Estimates for ideal, clean interfaces

Ta₂GaC (0001) deposited on molybdenum phosphide (0001) by ML-estimated r2SCAN+rVV10 -> work per unit area to separate the interface into two free surfaces 6.35 J/m2
Fm-3m Ag(100) on Pnnm CuSe2(101) by ML-estimated r2SCAN+rVV10 -> work per unit area to separate the interface into two free surfaces 1.29 J/m2
strontium (0001) deposited on Ir₃Si₄ (100) by ML-estimated r2SCAN+rVV10 -> work per unit area to separate the interface into two free surfaces 2.34 J/m2
TaRu (111) deposited on beryllium telluride (110) by ML-estimated r2SCAN+rVV10 (remark: this method failed a lab check: work of separation) -> work per unit area to separate the interface into two free surfaces 2.14 J/m2